Estimated by a model fitted to DFT

P63/mmc Nb2AlC(0001) on Pm-3n Nb3Pt(110) was studied in ML-r²SCAN+rVV10, where its work of separation (WoS) equals 5.08 J/m^2.
Within ML-r²SCAN+rVV10, face-centered cubic Ag(100) on top of hexagonal YSi<sub>2</sub>(11-20) is found to have a work of separation (WoS) of 1.64 J/m^2.
Within ML-r²SCAN+rVV10, hexagonal Mo<sub>2</sub>GaC(0001) on top of anosovite-type Ta<sub>3</sub>N<sub>5</sub>(001) (remark: this method failed a lab check: work of separation) is found to have a work of separation (WoS) of 3.72 J/m^2.
Within ML-r²SCAN+rVV10, P63/mmc RhTe(10-11) on P21/m Ta2Se3(10-1) is found to have a work of separation (WoS) of 0.72 J/m^2.
Within ML-r²SCAN+rVV10, Pt<sub>3</sub>Sn(111) on top of B-ended AlB<sub>2</sub>(0001) (aluminium diboride structure) (remark: this method has passed no lab check, and failed one on pairs that react) is found to have an interfacial cleavage energy of 2.27 J/m^2.
Within ML-r²SCAN+rVV10, Fm-3m Ag(110) on Pm-3m BaNbO3(100) is found to have a work of separation (WoS) of 1.29 J/m^2.
R-3m Sb(0001) on Pnma IrSi(010) was studied in ML-r²SCAN+rVV10, where its work of separation (WoS) equals 1.3 J/m^2.
Within ML-r²SCAN+rVV10, tetragonal WSi<sub>2</sub>(110) on top of hexagonal CaIn<sub>2</sub>P<sub>2</sub>(0001) (remark: this method failed a lab check: work of separation) is found to have a work of separation (WoS) of 2.16 J/m^2.
Within ML-r²SCAN+rVV10, TiSi<sub>2</sub>(021) (Cmcm) on top of face-centered cubic Au(110) is found to have a work of separation (WoS) of 2.63 J/m^2.
simple cubic Po(100) on top of cubic BaZrO<sub>3</sub>(100) was studied in ML-r²SCAN+rVV10 (remark: this method failed a lab check: work of separation), where its work of separation (WoS) equals 0.58 J/m^2.
Fm-3m Co2MnGa(110) on Pnma PrScO3(100) was studied in ML-r²SCAN+rVV10 (remark: this method failed a lab check: work of separation), where its work of separation (WoS) equals 2.04 J/m^2.
Within ML-r²SCAN+rVV10, CsCl-type HoRh(100) on top of hexagonal Ru(10-10) is found to have a work of separation (WoS) of 4.51 J/m^2.